Predictions of a model fitted to DFT for possibly hypothetical materials

amorphous Si49B27Y24 oxide by ML-r²SCAN with HSE06's shift (remark: a learned potential made the glass; this method failed a lab check) -> estimated Tauc bandgap Eg 6.7 eV
amorphous Hf26Sb4S70 by ML-r²SCAN with HSE06's shift (remark: a learned potential made the glass; this method failed a lab check) -> estimated Tauc bandgap Eg 2.5 eV
amorphous Y76Mg24 oxide by ML-r²SCAN with HSE06's shift (remark: a learned potential made the glass; this method failed a lab check) -> estimated Tauc bandgap Eg 5.1 eV
melt-quenched amorphous AsTe4 by ML-r²SCAN with HSE06's shift (remark: a learned potential made the glass; this method failed a lab check) -> estimated Tauc bandgap Eg 0.6 eV
melt-quenched amorphous (Hf0.46Ti0.44Si0.1)O2 by ML-r²SCAN with HSE06's shift (remark: a learned potential made the glass; this method failed a lab check) -> estimated Tauc bandgap Eg 4.3 eV
melt-quenched amorphous silver-boron-tellurium-sulfur (11 at.% Ag, 10 at.% B, 69 at.% Te and 10 at.% S) by ML-r²SCAN with HSE06's shift (remark: a learned potential made the glass; this method failed a lab check) -> estimated Tauc bandgap Eg 0.5 eV
amorphous Zr47Sc34Al19 oxide by ML-r²SCAN with HSE06's shift (remark: a learned potential made the glass; this method failed a lab check) -> estimated Tauc bandgap Eg 5.3 eV
amorphous Ag58S25Se17 by ML-r²SCAN with HSE06's shift (remark: a learned potential made the glass; this method failed a lab check) -> estimated Tauc bandgap Eg 1.2 eV
melt-quenched amorphous (Ta0.91Nb0.09)2O5 by ML-r²SCAN with HSE06's shift (remark: a learned potential made the glass; this method failed a lab check) -> estimated Tauc bandgap Eg 4.5 eV
melt-quenched amorphous Si-Li-P-Mg-O (cation ratio Si:Li:P:Mg = 63:17:14:6) by ML-r²SCAN with HSE06's shift (remark: a learned potential made the glass; this method failed a lab check) -> estimated Tauc bandgap Eg 7.2 eV
melt-quenched amorphous Bi-doped Ta2O5 (8 cation % Bi) by ML-r²SCAN with HSE06's shift (remark: a learned potential made the glass; this method failed a lab check) -> estimated Tauc bandgap Eg 4.6 eV
melt-quenched amorphous Al15.9Ge11Si11O51N11.2 by ML-r²SCAN with HSE06's shift (remark: a learned potential made the glass; this method failed a lab check) -> estimated Tauc bandgap Eg 4.6 eV